ML-DD-r²SCANH with spin-orbit coupling predicts that Cs2 O7 Pb2 Ti2 [P-3m1] has a predicted energy gap of 5.46 eV. ML-HSE predicts that Br15 Ce2 I4 K4 Mo1 Tc1 [C2/m] has a predicted energy gap of 1.50 eV.